Within ML-r2SCAN, the (10-14) facet of ThTi2Fe9 (space group R-3m, no. 166) is found to have an E_vac − EF of 3.71 eV.
Within ML-r2SCAN, BaCa3Pt2 (space group Pmc2_1, no. 26) is found to have a plasma frequency of 2.12 eV.
Within ML-r2SCAN, La2CeSbTi2O10 (space group Pm, no. 6) is found to have a bulk modulus of 118 GPa.
Within ML-r2SCAN, AgAlAs2O7 (space group P-1) is found to have a heat of formation of -1.64 eV/atom.
Within ML-HSE06 with spin–orbit coupling, the junction between GaAs1−xSbx (x = 0.4375) and AlxGa1−xAs (x = 0.9375), (110) orientation, at the in-plane lattice constant of In0.875Ga0.125As0.1875P0.8125 (remark: this method failed a lab check) is found to have a conduction band offset (Al0.9375Ga0.0625As relative to GaAs0.5625Sb0.4375) of 0.30 eV.
Sb2SiSe7 (space group P1, no. 1) was studied in ML-r2SCAN, where its high-frequency dielectric constant ε∞ (r2SCAN) equals 7.91.
a-GeTeSe (atomic ratio Ge:Te:Se = 54:19:27) was studied in ML-r2SCAN+rVV10 (remark: a learned potential made the glass), where its elastic modulus equals 33.4 GPa.
MgPd(110)/LaYO3(001) was studied in ML-r2SCAN+rVV10 (remark: this method failed a lab check), where its work of interfacial separation equals 1.52 J/m^2.
Within ML-HSE06, a-AsSeS (atomic ratio As:Se:S = 29:60:11) (remark: a learned potential made the glass) is found to have an estimated band gap excluding tail states of 2.22 eV.
Within ML-r2SCAN+rVV10, TlBa2GaTe4 (space group P21) (temperature: 300) is found to have an isotope-pure κph at T = 300 K, averaged over directions (BTE, r2SCAN) of 0.34 W/m-K.
Within ML-HSE06, Rb3Ra7Cd3Cl2F21 (space group Cc) is found to have a high-frequency dielectric constant of 2.40.
Within ML-HSE06 with spin–orbit coupling, Si0.0625Ge0.9375/Si0.21875Ge0.78125 on GaAs(001) (remark: this method failed a lab check) is found to have a conduction band offset (Si0.21875Ge0.78125 relative to Si0.0625Ge0.9375) of -0.01 eV.
SrNiIn (space group Pnma) was studied in ML-r2SCAN+rVV10, where its shear modulus equals 24.4 GPa.
Sc(0001) on top of C49-type TiSi2(001) was studied in ML-r2SCAN+rVV10 (remark: this method failed a lab check), where its work of separation (WoS) equals 3.49 J/m^2.
Within ML-r2SCAN with HSE06 band edges, O on N's site in GaIn3N4 (space group Pmn21) (remark: further charges may be stable) is found to have a transition level ε(+1/0) measured from the VBM of 1.13 eV.
the IrTe2/MoSSe monolayer (Se side down) junction was studied in ML-r2SCAN+rVV10, where its work of adhesion W_adh for rigid separation equals 0.32 J/m^2.
Within ML-HSE06 with spin–orbit coupling, the junction between In0.0625Ga0.9375As0.8125Sb0.1875 and In0.5625Ga0.4375As0.625P0.375, (001) orientation, at the in-plane lattice constant of Al0.9375Ga0.0625As (remark: this method failed a lab check) is found to have a conduction band offset (In0.5625Ga0.4375As0.625P0.375 relative to In0.0625Ga0.9375As0.8125Sb0.1875) of -0.15 eV.
Within ML-r2SCAN, the (01-13) facet of ZnZr2CN2 (space group P-3m1, no. 164) is found to have an E_vac − EF of 3.57 eV.
a Si0.7Ba0.3O1.03N0.44/GaN stack was studied in ML-r2SCAN with hybrid band edges (remark: a learned potential made the glass; this method failed a lab check), where its conduction band offset (Si0.7Ba0.3O1.03N0.44 relative to GaN) equals 2.42 eV.
Ta8Ni3MoPb4 (space group P-4n2) was studied in ML-r2SCAN, where its heat of formation equals 0.04 eV/atom.
The (114) facet of Ga3Hg (space group I4/mmm, no. 139) was studied in ML-RPBE, where its H adsorption energy (RPBE) equals 0.48 eV.
Within ML-r2SCAN, CuGa2AsTe2 (space group I-4m2, no. 119) is found to have a shear modulus of 32.6 GPa.
Within ML-r2SCAN, a neutral nickel vacancy in Zr6NiS2 (space group P-62m, no. 189) (Ni-rich chemical potentials) is found to have an E_form of 1.89 eV.
Within ML-r2SCAN with hybrid band edges, a Be0.7Si0.3O1.3/InP stack (remark: a learned potential made the glass; this method failed a lab check) is found to have a conduction band offset (Be0.7Si0.3O1.3 relative to InP) of 4.06 eV.
Nd3OsO7 (space group Cmcm, no. 63) was studied in ML-HSE06 (remark: 4f levels left out), where its estimated energy gap equals 2.39 eV.
Within ML-PBEsol, the (110) facet of Cu2Rh5 (space group I4/mmm, no. 139) is found to have a γ_surf of 2.33 J/m^2.
Within ML-r2SCAN+rVV10 with HSE06 band edges, the trigonal Si3N4(10-10)/NaTmS2(10-14) interface (remark: 4f levels left out) is found to have a valence band offset (Si3N4 relative to NaTmS2) of -0.59 eV.
LaAl0.25Lu0.75O3/YLuO3 on BaSn0.5Ge0.5O3(001) was studied in an ML model of a dielectric-dependent hybrid with spin–orbit coupling (remark: this method failed a lab check), where its conduction band offset (YLuO3 relative to LaAl0.25Lu0.75O3) equals -0.08 eV.
Within ML-r2SCAN, YSc2PtAu2In3 (space group Amm2, no. 38) is found to have a bulk modulus of 106 GPa.
Al23OsRh48 (space group Pm) was studied in ML-r2SCAN, where its heat of formation equals -0.68 eV/atom.
the junction between InxAl1−xAs (x = 0.25) and Hg0.6875Zn0.3125S0.875Te0.125, (001) orientation, at the in-plane lattice constant of GaP was studied in ML-HSE06 with spin–orbit coupling (remark: this method failed a lab check), where its conduction band offset (Hg0.6875Zn0.3125S0.875Te0.125 relative to In0.25Al0.75As) equals -0.81 eV.
Within ML-HSE06, the (100) facet of potassium tetrabromozincate (space group Pnma, no. 62) (from the bulk band edges) is found to have an ionization potential (IP) of 7.01 eV.